ML estimates for real and hypothetical materials:

orthorhombic mercury tin sulfide (HgSnS3) in C2221 was studied in ML-r2SCAN, where its electronic permittivity equals 6.54. Within ML-r2SCAN, LiGa5S8 in F-43m is found to have an electronic permittivity of 6.81.